Surrogate-model predictions

surrogate HSE06 gives Se on the C sublattice and one Ge atom in place of a host Si atom side by side in 3C-SiC a binding energy at E_F = mid-gap of -0.09 eV.

ML-predicted HSE06 predicts that one Sc atom in place of a host In atom directly beside the K interstitial in bixbyite In2O3 has a binding energy (attraction positive) for Sc_In(0) + K_i(+1) → Sc_In–K_i(+1) of 0.16 eV.

surrogate HSE06 gives the nearest-neighbour pair of a vacancy on the Ca sublattice and an interstitial Ni atom in fluorite CaF2 an energy lowering upon pairing, v_Ca(-2) + Ni_i(0) → v_Ca–Ni_i(-2) of 0.8 eV.

ML-HSE06 gives the nearest-neighbour pair of one Se atom in place of a host O atom and a single C atom replacing Si in α-quartz SiO2 a binding energy for C_Si(+1) + Se_O(+1) → C_Si–Se_O(+2) of 2.02 eV.

ML-HSE06 predicts that a nearest-neighbor pair of interstitial Cl and Re at a B site in bulk hexagonal BN has a binding energy for all-neutral constituents of 2.52 eV.

ML-predicted HSE06 predicts that Mo at a Ga site next to a Sb atom occupying a Ga site in β-Ga2O3 has a complex binding energy for total charge +4 of -1.29 eV.

ML-estimated HSE06 predicts that a complex of rhenium at a zinc site and zirconium in place of one zinc atom in wurtzite ZnO has a binding energy evaluated at mid-gap of -1.43 eV.

ML-predicted HSE06 gives Hf on the Zn sublattice as a nearest neighbour of the Si-on-Zn substitution in InGaZnO4 (P2/m) (an ordered alloy) a binding energy associated with Hf_Zn(+2) + Si_Zn(+2) + 2 e⁻ → Hf_Zn–Si_Zn(+2) of -0.72 eV.

estimated HSE06 gives the 1NN complex of a single Li interstitial with an empty O lattice site in monoclinic HfO2 a binding energy of the complex formed via v_O(-1) + Li_i(+1) → v_O–Li_i(0) of 1.24 eV.

surrogate HSE06 gives La on Zr's site next to Te on O's site in monoclinic ZrO2 a fixed-charge binding energy (q = -1) of 0.53 eV.

estimated HSE06 gives S substituting for O next to interstitial Fe in HfZrO4 (Pc) (an ordered alloy) a binding energy when E_F lies at the host's own trapped hole's level of -3.51 eV.

ML-predicted HSE06 predicts that the Bi_Si-Cr_i pair in diamond cubic Si (Fd-3m) has an energy released by the reaction Bi_Si(0) + Cr_i(+1) → Bi_Si–Cr_i(+1) of 0.26 eV.

ML-estimated HSE06 predicts that Ga substituting for In and interstitial Be on neighbouring sites in zinc-blende InP has a binding energy of the pair in charge state 0 of 0.21 eV.

surrogate HSE06 gives a complex of a Be_Al substitution and carbon substituting for aluminum in α-Al2O3 (R-3c) a complex binding energy, Be_Al(-1) + C_Al(-3) + e⁻ → Be_Al–C_Al(-5) of -0.29 eV.

surrogate HSE06 predicts that the first-neighbour pair formed by the Mg_Ge substitutional defect and substitutional Sb on the Ge site in rutile GeO2 (P42/mnm) has a pair binding energy at total charge 0 of 0.63 eV.

surrogate HSE06 predicts that substitutional Cd on the Ga site with the O interstitial as its nearest neighbour in wurtzite GaN has a stabilization energy of the pair in Cd_Ga(0) + O_i(+1) → Cd_Ga–O_i(+1) of 0.71 eV.

ML-HSE06 gives Fe on Al's site next to Si on Al's site in wurtzite AlN a binding energy (attraction positive) for Fe_Al(0) + Si_Al(+1) → Fe_Al–Si_Al(+1) of 0.04 eV.